Estimates for ideal, clean interfaces

{"formula": "film of fcc Pt(111) on hexagonal TlInS2(0001)", "xc": "surrogate r²SCAN+rVV10", "remark": "this method failed a lab check: work of separation", "work of separation [J/m2]": 1.17}